{"compound": "monolayer GeSe on VSe2", "method": "ML-r2SCAN+rVV10", "work of separation without relaxation [J m⁻²]": 0.37}